## amorphous Zr75Ni25 oxide
ML-r²SCAN results
remark: a learned potential made the glass
static dielectric constant: 22.3